Task: estimate the ML-HSE06 result for magnesium mercury cadmium sulfide (Mg2HgCdS4) (Pmn2_1, orthorhombic).
Answer: predicted band gap 2.7 eV